Estimates for ideal, clean interfaces

Within surrogate r2SCAN+rVV10, Pm-3m PrHg(111) on P-3m1 Ta2C(01-11) is found to have a work of separation of 2.3 J/m².